Machine-learning estimates (not calculations).

NpB<sub>6</sub> (Pm-3m), B_Np–Np_B double antisite, charge: 0; ML-DFT (r2SCAN); energy cost of swapping two nearby atoms: 10.83 eV
HfSr<sub>3</sub>O<sub>5</sub> (Fm-3m), neutral hafnium vacancy, Hf-rich; ML-DFT (r2SCAN); energy of formation: 16.22 eV